Properties predicted by machine learning for real and hypothetical materials (not simulated directly).

We ran ML-r²SCAN+U on cubic Cl6 Co1 Fr2 (Fm-3m, no. 225) and found that its estimated band gap is 0.54 eV.

We ran ML-r2SCAN meta-GGA on tetragonal Sn2 Y1 Zn2 (P4/nmm, no. 129) and found that its estimated band gap is 0.00 eV.

When monoclinic Al4 Au9 Hf3 Pt1 (C2/m, no. 12) is calculated with ML-r2SCAN meta-GGA, the estimated band gap is 0.00 eV.

We ran ML-r2SCAN meta-GGA on Ta9Ir8Ru4O42 (P42/mnm) and found that its estimated band gap is 0.00 eV.

When Ba8La3YGa12 (Cmme) is calculated with ML-r2SCAN meta-GGA, the estimated band gap is 0.00 eV.

We ran ML-r²SCAN+rVV10 on tetragonal Cs1 Na1 S1 (P4/nmm, no. 129) and found that its estimated band gap is 3.05 eV.

We ran ML-r2SCAN meta-GGA on tetragonal As1 Hf2 In14 Rh1 Sn6 (P-42m, no. 111) and found that its estimated band gap is 0.00 eV.

When TiZr2Co (Pnma) is calculated with ML-r2SCAN meta-GGA, the estimated band gap is 0.00 eV.